Estimated by a model fitted to DFT

When interstitial sodium next to an oxygen interstitial in α-Al2O3 is calculated with ML-predicted HSE06 (remark: shallow levels aren't counted), the transition level above valence band (+1/-1) is 3.73 eV.
We ran ML-predicted HSE06 on a complex of N in place of one O atom and a Hf vacancy in monoclinic HfO2 (remark: shallow levels aren't counted) and found that its -2/-3 level, VBM-referenced is 3.12 eV.
We ran estimated HSE06 on the N_Si substitutional defect as a nearest neighbour of one Sc atom in place of a host Si atom in diamond cubic Si (Fd-3m) and found that its binding energy in the neutral charge state is 2.26 eV.
When Ge on Si's site next to Zr on C's site in 4H-SiC (P63mc) is calculated with ML-estimated HSE06, the binding energy when E_F lies at mid-gap is 0.06 eV.
We ran surrogate HSE06 on an extra, interstitial fluorine atom beside a carbon interstitial in α-quartz SiO2 and found that its binding energy (positive if they attract) (C_i(+1) + F_i(0) → C_i–F_i(+1)) is 3.83 eV.
We ran ML-estimated HSE06 on C on Ga's site next to Zn on Ga's site in beta-Ga2O3 (C2/m) and found that its energy lowering upon pairing, C_Ga(+1) + Zn_Ga(0) → C_Ga–Zn_Ga(+1) is 0.84 eV.
When a nearest-neighbor pair of Ca in place of one Hf atom and Al substituting for Zr in Hf0.5Zr0.5O2 in hafnia's polar orthorhombic form, with Hf and Zr in alternate (001) planes is calculated with ML-predicted HSE06, the reaction energy gain for Al_Zr(0) + Ca_Hf(0) → Al_Zr–Ca_Hf(0) is 1.17 eV.